| Formula | Symmetry | System | Functional | Remark | Result |
|---|---|---|---|---|---|
| rhombohedral KNdTe2(0001)/W(111) (Pm-3n) junction | - | - | ML-r2SCAN+rVV10 | this method failed a lab check | work of separation 0.71 J/m² |
| Zr-P-O-N glass (cation ratio Zr:P = 85:15, N/(N+O) = 0.29) | - | - | ML-r2SCAN+rVV10 | a learned potential made the glass | density 5.17 g/cm³ |
| ZnGaAlO4 | P4122 | - | ML-DFT-r2SCAN | - | electronic permittivity by r2SCAN 3.53 |
| Nb6Au5Fe (112) | Immm | - | ML-DFT-r2SCAN | - | surface energy 1.87 J/m² |
| La2Ga2NiRu | Pca21 | - | ML-DFT-r2SCAN | - | resistivity at 300 K 123 μΩ cm |
| Pt3Cu2 | R-3m | - | ML-r2SCAN+rVV10 | - | shear modulus 88 GPa |
| Ca3ZnO4 | I4/mmm | (100) surface | ML-r2SCAN+rVV10 | - | ionization potential 4.11 eV |
| Pd2V3Os (10-10) | P63/mmc | - | ML-RPBE | - | adsorption energy of N by RPBE -1.77 eV |
| Y2VO5 | C2/c | - | ML-r2SCAN+U | - | hole mass 10.9 m_e |
| Sn5As2Se2 (01-12) | P-3m1 | - | ML-r2SCAN+rVV10 | - | surface energy 0.43 J/m² |
| Mg2PPd2Au2F11 | I4mm | - | ML-DFT-r2SCAN | - | mean lattice thermal conductivity with one isotope of each element at 300 K by the Boltzmann equation in r2SCAN 1.33 W/(m K) |
| Nd3BiZrO4Te | P4/nmm | temperature: 300 | ML-DFT-r2SCAN | - | mean lattice thermal conductivity with one isotope of each element at 300 K by the Boltzmann equation in r2SCAN 5.3 W/(m K) |
| Rh2In3 | P-3m1 | one indium and one rhodium atom with their lattice sites swapped, charge: 0 | ML-DFT-r2SCAN | - | energy to exchange two nearby atoms 2.12 eV |
| CaSn3/Si(110) contact | - | - | ML-r2SCAN with HSE06 band edges | this method failed a lab check | electron barrier 0.66 eV |
| BaSiP2 | C2/c | - | ML-r2SCAN+rVV10 | - | mean lattice thermal conductivity with one isotope of each element at 300 K by the Boltzmann equation in r2SCAN 1.37 W/(m K) |
| AlBiO2I2 | Pmma | - | ML-DFT-HSE06 | - | estimated band gap 2.41 eV |